Estimates from a network trained on simulations for known or invented materials

Si0.9375Sn0.0625/Si0.0625Ge0.90625Sn0.03125 on GaAs(001)
functional: ML-HSE06 with spin–orbit coupling
remark: this method failed a lab check
conduction-band edge of Si0.0625Ge0.90625Sn0.03125 above that of Si0.9375Sn0.0625: 0.6 eV

In0.9375Ga0.0625As0.9375Sb0.0625/In0.75Al0.25As0.6875Sb0.3125 on In0.625Al0.375As(001)
functional: ML-HSE06 with spin–orbit coupling
remark: this method failed a lab check
conduction-band edge of In0.75Al0.25As0.6875Sb0.3125 above that of In0.9375Ga0.0625As0.9375Sb0.0625: 0.5 eV

In0.3125Ga0.6875As0.375P0.625/Al0.625Ga0.375As0.375Sb0.625 on GaAs(001)
functional: ML-HSE06 with spin–orbit coupling
remark: this method failed a lab check
conduction-band edge of Al0.625Ga0.375As0.375Sb0.625 above that of In0.3125Ga0.6875As0.375P0.625: 0.1 eV

In0.125Ga0.875N/Al0.125Ga0.875N on AlN(0001)
functional: ML-HSE06 with spin–orbit coupling
remark: this method failed a lab check
conduction-band edge of Al0.125Ga0.875N above that of In0.125Ga0.875N: 0.6 eV

In0.4375Al0.5625As0.375Sb0.625/AlAs0.25Sb0.75 on AlSb(001)
functional: ML-HSE06 with spin–orbit coupling
remark: this method failed a lab check
conduction-band edge of AlAs0.25Sb0.75 above that of In0.4375Al0.5625As0.375Sb0.625: 0.2 eV

In0.25Ga0.75As/In0.125Al0.375Ga0.5As on Si0.3125Ge0.6875(001)
functional: ML-HSE06 with spin–orbit coupling
remark: this method failed a lab check
conduction-band edge of In0.125Al0.375Ga0.5As above that of In0.25Ga0.75As: 0.5 eV

Ge0.875Sn0.125/Si0.625Ge0.375 on GaAs(001)
functional: ML-HSE06 with spin–orbit coupling
remark: this method failed a lab check
conduction-band edge of Si0.625Ge0.375 above that of Ge0.875Sn0.125: -0.3 eV

In0.0625Al0.8125Ga0.125N/GaN on GaN(10−10)
functional: ML-HSE06 with spin–orbit coupling
remark: this method failed a lab check
conduction-band edge of GaN above that of In0.0625Al0.8125Ga0.125N: -0.6 eV

Hg0.1875Zn0.8125S0.8125Te0.1875/AlAs0.875P0.125 on In0.375Ga0.625P(001)
functional: ML-HSE06 with spin–orbit coupling
remark: this method failed a lab check
conduction-band edge of AlAs0.875P0.125 above that of Hg0.1875Zn0.8125S0.8125Te0.1875: 0.3 eV

Al0.5625Ga0.4375As0.1875P0.8125/In0.1875Al0.75Ga0.0625P on AlAs0.8125P0.1875(110)
functional: ML-HSE06 with spin–orbit coupling
remark: this method failed a lab check
conduction-band edge of In0.1875Al0.75Ga0.0625P above that of Al0.5625Ga0.4375As0.1875P0.8125: -0.1 eV

Ge0.875Sn0.125/Zn0.5625Mg0.4375S0.125Se0.6875Te0.1875 on Si0.5Ge0.5(001)
functional: ML-HSE06 with spin–orbit coupling
remark: this method failed a lab check
conduction-band edge of Zn0.5625Mg0.4375S0.125Se0.6875Te0.1875 above that of Ge0.875Sn0.125: 0.2 eV

In0.375Al0.375Ga0.25As0.6875P0.3125/Ge on GaAs(110)
functional: ML-HSE06 with spin–orbit coupling
remark: this method failed a lab check
conduction-band edge of Ge above that of In0.375Al0.375Ga0.25As0.6875P0.3125: -0.2 eV

In0.1875Al0.75Ga0.0625As/GaP0.875Sb0.125 on GaAs(001)
functional: ML-HSE06 with spin–orbit coupling
remark: this method failed a lab check
conduction-band edge of GaP0.875Sb0.125 above that of In0.1875Al0.75Ga0.0625As: -0.1 eV

Al0.125Ga0.875As0.375Sb0.625/In0.9375Ga0.0625As0.75P0.25 on In0.54Al0.46As(110)
functional: ML-HSE06 with spin–orbit coupling
remark: this method failed a lab check
conduction-band edge of In0.9375Ga0.0625As0.75P0.25 above that of Al0.125Ga0.875As0.375Sb0.625: -0.6 eV

GaSb/Ga0.8125Al0.1875As0.75P0.25 on GaSb(001)
functional: ML-HSE06 with spin–orbit coupling
remark: this method failed a lab check
conduction-band edge of Ga0.8125Al0.1875As0.75P0.25 above that of GaSb: -0.5 eV

Ge/In0.125Ga0.875As0.5625P0.4375 on Si0.40625Ge0.59375(001)
functional: ML-HSE06 with spin–orbit coupling
remark: this method failed a lab check
conduction-band edge of In0.125Ga0.875As0.5625P0.4375 above that of Ge: 0.1 eV

AlAs/Zn0.5Mg0.5S0.5Se0.5 on Ge(001)
functional: ML-HSE06 with spin–orbit coupling
remark: this method failed a lab check
conduction-band edge of Zn0.5Mg0.5S0.5Se0.5 above that of AlAs: 0.0 eV

Zn0.4375Cd0.5625Se/In0.5625Ga0.4375P on GaAs(110)
functional: ML-HSE06 with spin–orbit coupling
remark: this method failed a lab check
conduction-band edge of In0.5625Ga0.4375P above that of Zn0.4375Cd0.5625Se: 0.4 eV

Al0.0625Ga0.9375As/In0.125Al0.1875Ga0.6875As on InAs(110)
functional: ML-HSE06 with spin–orbit coupling
remark: this method failed a lab check
conduction-band edge of In0.125Al0.1875Ga0.6875As above that of Al0.0625Ga0.9375As: 0.1 eV

InAs/Al0.0625Ga0.9375N on Al0.25Ga0.75N(0001)
functional: ML-HSE06 with spin–orbit coupling
remark: this method failed a lab check
conduction-band edge of Al0.0625Ga0.9375N above that of InAs: 1.0 eV

AlAs/Al0.6875Ga0.3125As0.1875Sb0.8125 on InP(001)
functional: ML-HSE06 with spin–orbit coupling
remark: this method failed a lab check
conduction-band edge of Al0.6875Ga0.3125As0.1875Sb0.8125 above that of AlAs: 0.4 eV

In0.1875Al0.8125As/AlAs0.5625Sb0.4375 on GaAs(001)
functional: ML-HSE06 with spin–orbit coupling
remark: this method failed a lab check
conduction-band edge of AlAs0.5625Sb0.4375 above that of In0.1875Al0.8125As: -0.1 eV

CdSe0.3125Te0.6875/Al0.0625Ga0.9375Sb on AlAs0.125Sb0.875(001)
functional: ML-HSE06 with spin–orbit coupling
remark: this method failed a lab check
conduction-band edge of Al0.0625Ga0.9375Sb above that of CdSe0.3125Te0.6875: 0.3 eV

InAs0.8125P0.1875/GaAs0.0625Sb0.9375 on In0.375Ga0.625Sb(001)
functional: ML-HSE06 with spin–orbit coupling
remark: this method failed a lab check
conduction-band edge of GaAs0.0625Sb0.9375 above that of InAs0.8125P0.1875: 0.6 eV

Hg0.125Zn0.875S0.25Te0.75/AlSb on GaSb(001)
functional: ML-HSE06 with spin–orbit coupling
remark: this method failed a lab check
conduction-band edge of AlSb above that of Hg0.125Zn0.875S0.25Te0.75: 0.5 eV

GaAs0.375Sb0.625/GaAs0.1875Sb0.8125 on InP(001)
functional: ML-HSE06 with spin–orbit coupling
remark: this method failed a lab check
conduction-band edge of GaAs0.1875Sb0.8125 above that of GaAs0.375Sb0.625: 0.2 eV

In0.25Al0.625Ga0.125As/InAs0.8125P0.1875 on InP(001)
functional: ML-HSE06 with spin–orbit coupling
remark: this method failed a lab check
conduction-band edge of InAs0.8125P0.1875 above that of In0.25Al0.625Ga0.125As: -0.8 eV

Al0.3125Ga0.6875As/In0.5Al0.25Ga0.25P on GaAs(001)
functional: ML-HSE06 with spin–orbit coupling
remark: this method failed a lab check
conduction-band edge of In0.5Al0.25Ga0.25P above that of Al0.3125Ga0.6875As: 0.0 eV

In0.0625Al0.9375As/Al0.4375Ga0.5625As0.625P0.375 on AlAs0.75P0.25(001)
functional: ML-HSE06 with spin–orbit coupling
remark: this method failed a lab check
conduction-band edge of Al0.4375Ga0.5625As0.625P0.375 above that of In0.0625Al0.9375As: 0.2 eV

GaAs0.625Sb0.375/GaSb on InP(001)
functional: ML-HSE06 with spin–orbit coupling
remark: this method failed a lab check
conduction-band edge of GaSb above that of GaAs0.625Sb0.375: 0.5 eV

In0.4375Ga0.5625As/Al0.625Ga0.375As0.625P0.375 on GaP(110)
functional: ML-HSE06 with spin–orbit coupling
remark: this method failed a lab check
conduction-band edge of Al0.625Ga0.375As0.625P0.375 above that of In0.4375Ga0.5625As: 0.3 eV

Si0.125Ge0.875/Si0.3125Ge0.6875 on Al0.75Ga0.25As(110)
functional: ML-HSE06 with spin–orbit coupling
remark: this method failed a lab check
conduction-band edge of Si0.3125Ge0.6875 above that of Si0.125Ge0.875: 0.0 eV